Machine-learning estimates, not calculations

VN(100)/Ba3Nb2O8(01-12) junction / ML-estimated r2SCAN+rVV10 (remark: this method failed a lab check: work of separation) / work of separation: 0.65 J/m²
Cmcm TiSi2(010) on I4/mmm Ba4As2O(110) / ML-estimated r2SCAN+rVV10 (remark: this method failed a lab check: work of separation) / work of separation: 0.88 J/m²
Cmcm YGe(001) on P4/mmm CoPt(001) / ML-estimated r2SCAN+rVV10 / work of separation: 3.3 J/m²
LuPd(111)/Pd3Sn(111) junction / ML-estimated r2SCAN+rVV10 / work of separation: 2.88 J/m²
hexagonal Co(10-10)/YGe3(001) junction / ML-estimated r2SCAN+rVV10 / work of separation: 3.09 J/m²
Pnma SrZrO3(001) on P213 RuSi(110) / ML-estimated r2SCAN+rVV10 / work of separation: 1.68 J/m²
Pm-3m HoHg(110) on F-43m BN(110) / ML-estimated r2SCAN+rVV10 (remark: this method failed a lab check: work of separation) / work of separation: 1.8 J/m²
Y3Ge5(001)/NbIr(101) junction / ML-estimated r2SCAN+rVV10 / work of separation: 3 J/m²
Pm-3m ScRh3(100) on I4/m Hf5Te4(110) / ML-estimated r2SCAN+rVV10 / work of separation: 2.83 J/m²
Pm-3m KZnF3(110) on Fm-3m CaF2(110) / ML-estimated r2SCAN+rVV10 / work of separation: 0.83 J/m²
CoGa3(001)/NbAs(101) junction / ML-estimated r2SCAN+rVV10 / work of separation: 2.59 J/m²
KNO3(11-20)/ZnGeN2(100) junction / ML-estimated r2SCAN+rVV10 / work of separation: 0.64 J/m²
MgMoN2(0001)/BaAgP(0001) junction / ML-estimated r2SCAN+rVV10 / work of separation: 0.61 J/m²
P4/mmm CoPt(101) on R-3m KBiS2(10-14) / ML-estimated r2SCAN+rVV10 (remark: this method failed a lab check: work of separation) / work of separation: 1.53 J/m²
Mo2GaC(0001)/InF3(10-14) junction / ML-estimated r2SCAN+rVV10 (remark: this method failed a lab check: work of separation) / work of separation: 2.19 J/m²
LaMg(100)/TiAl3(001) junction / ML-estimated r2SCAN+rVV10 / work of separation: 2.54 J/m²
NbGe2(10-10)/PdGa(100) junction / ML-estimated r2SCAN+rVV10 / work of separation: 2.5 J/m²
WSe2(0001)/AgYTe2(100) junction / ML-estimated r2SCAN+rVV10 / work of separation: 0.22 J/m²
CaWO4(001)/Ce(001) interface / ML-estimated r2SCAN+rVV10 (remark: this method failed a lab check: a work of adhesion's change between two substrates) / work of separation: 1.43 J/m²
TmIn3(110)/ScPtSb(110) junction / ML-estimated r2SCAN+rVV10 (remark: this method failed a lab check: work of separation) / work of separation: 2.28 J/m²
bcc W(111)/La3TaO7(110) junction / ML-estimated r2SCAN+rVV10 (remark: this method failed a lab check: work of separation) / work of separation: 2.05 J/m²
Mo5Si3(101)/Ta(110) junction / ML-estimated r2SCAN+rVV10 / work of separation: 4.72 J/m²
TaIr3(111)/Au(100) junction / ML-estimated r2SCAN+rVV10 / work of separation: 3.36 J/m²
CaTe(100)/SiB3(100) junction / ML-estimated r2SCAN+rVV10 / work of separation: 1.27 J/m²
SnS2(0001)/RuSb2(110) junction / ML-estimated r2SCAN+rVV10 / work of separation: 0.32 J/m²
MnIr(110)/Hf3Te2(001) junction / ML-estimated r2SCAN+rVV10 / work of separation: 1.45 J/m²
YSe(100)/Hf3Ge2(100) junction / ML-estimated r2SCAN+rVV10 / work of separation: 1.51 J/m²
Fm-3m GdSb(100) on Fm-3m KCl(100) / ML-estimated r2SCAN+rVV10 (remark: this method failed a lab check: work of separation) / work of separation: 0.71 J/m²
NbAs(001)/VRh3(110) junction / ML-estimated r2SCAN+rVV10 / work of separation: 4.6 J/m²
ZrGe2(021)/MoP(10-10) junction / ML-estimated r2SCAN+rVV10 / work of separation: 1.81 J/m²
CaAg(010)/Al(111) junction / ML-estimated r2SCAN+rVV10 / work of separation: 1.47 J/m²
Nb2C(100)/Sc5Si3(0001) junction / ML-estimated r2SCAN+rVV10 / work of separation: 3.47 J/m²